Surrogate-model predictions

Compound  Theory  Remark  Work per unit area to separate the interface into two free surfaces [J/m2]
P42/mnm Ti2N(210) on R-3c Ga2O3(01-12)  ML-r2SCAN+rVV10  this method failed a lab check: work of separation  3.24
Cu3Al (100)/LiTl (100)  ML-r2SCAN+rVV10  -  1.65
Al (100)/ZnSnAs2 (110)  ML-r2SCAN+rVV10  this method failed a lab check: work of separation  1.13
TiN (100)/Mo2B (101)  ML-r2SCAN+rVV10  -  2.58
TiW (110) [bcc (110)]/Ir2Si (001)  ML-r2SCAN+rVV10  -  4.93
cubic GaN (110)/SrCaSi (100)  ML-r2SCAN+rVV10  -  1.71
FeNi3 (100)/V3Ge (100)  ML-r2SCAN+rVV10  -  4.99
Fm-3m Co(100) on I4/mmm HfH2(112)  ML-r2SCAN+rVV10  -  3.27
InSe (0001) (P6_3/mmc)/BaO2H2 (001)  ML-r2SCAN+rVV10  -  0.32
HfSi2 (010)/LuNbO4 (010)  ML-r2SCAN+rVV10  this method failed a lab check: work of separation  1.98
P63/mmc Tl(0001) on F-43m ZnTe(110)  ML-r2SCAN+rVV10  this method failed a lab check: work of separation  0.36
Fm-3m NdTe(100) on F-43m BP(110)  ML-r2SCAN+rVV10  this method failed a lab check: work of separation  1.34